Estimated by a model fitted to DFT

Pnma BaI2(100) on I4/mmm K2HgO2(001) was studied in surrogate r²SCAN+rVV10, where its ideal work of separation equals 0.18 J m⁻².

Within surrogate r²SCAN+rVV10, a P-6m2 tungsten carbide (11-20)/I4/mmm K2HgO2 (110) junction (remark: this method failed a lab check: work of separation) is found to have an ideal work of separation of 2.43 J m⁻².

Within surrogate r²SCAN+rVV10, a P4/nmm zirconium silicon sulfide (001)/P4/mmm iron platinum (001) junction is found to have an ideal work of separation of 2.07 J m⁻².

Within surrogate r²SCAN+rVV10, Fm-3m TiN(100) on P4/mmm PdHg(101) is found to have an ideal work of separation of 1.5 J m⁻².

an Im-3m iron (110)/Pm-3m NbIr3 (110) junction was studied in surrogate r²SCAN+rVV10, where its ideal work of separation equals 5.32 J m⁻².

F-43m GaAs(110) on Pna21 BiInO3(100) was studied in surrogate r²SCAN+rVV10, where its ideal work of separation equals 1.31 J m⁻².

a Pm-3m Ti3AlN (110)/I-42d copper aluminum disulfide (110) junction was studied in surrogate r²SCAN+rVV10 (remark: this method failed a lab check: work of separation), where its ideal work of separation equals 2.8 J m⁻².

Within surrogate r²SCAN+rVV10, an I4/m Hf5Te4 (110)/C2/c neodymium niobate (010) junction (remark: this method failed a lab check: work of separation) is found to have an ideal work of separation of 0.99 J m⁻².